Surrogate-model predictions

With surrogate HSE06, we obtain for a nearest-neighbor pair of substitutional Cu on the Si sublattice and Be at a Si site in alpha-quartz SiO2 in P3221 (remark: shallow levels aren't counted) a thermodynamic -4/-5 level above the valence band of 6.07 eV. With surrogate HSE06, we obtain for substitutional Y on the Ti sublattice beside Fe substituting for Ti in rutile (TiO2) (remark: shallow levels aren't counted) an energy of the +1/0 transition above the valence band top of 0.52 eV. Calculations on substitutional B on the Ga site and one Lu atom in place of a host In atom side by side in InGaZnO4 in P2/m (an ordered alloy) with ML-predicted HSE06 (remark: shallow levels aren't counted) yield a +1/0 charge-state transition energy above the VBM of 0.34 eV. Calculations on As on O's site next to W on Hf's site in monoclinic HfO2 with estimated HSE06 (remark: shallow levels aren't counted) yield a ε(-1/-2) above the valence band maximum of 4.97 eV. With ML-estimated HSE06, we obtain for a nearest-neighbor pair of an In_Y substitution and a Ba_Y substitution in cubic Y2O3 (remark: shallow levels aren't counted) a location of ε(-1/-3) above the valence band edge of 5.58 eV. Calculations on a nearest-neighbor pair of beryllium substituting for scandium and arsenic in place of one scandium atom in cubic Sc2O3 in Ia-3 with ML-predicted HSE06 (remark: shallow levels aren't counted) yield a ε(+2/+1) referenced to the valence band edge of 0.71 eV. With surrogate HSE06, we obtain for a complex of arsenic replacing a carbon atom and a Mn_i interstitial in diamond (remark: shallow levels aren't counted) a transition level above valence band (+2/+1) of 2.5 eV. With ML-predicted HSE06, we obtain for Na on Hf's site next to a vacancy of O in HfZrO4 in Pc (an ordered alloy) (remark: shallow levels aren't counted) a transition level above valence band (-1/-2) of 4.55 eV.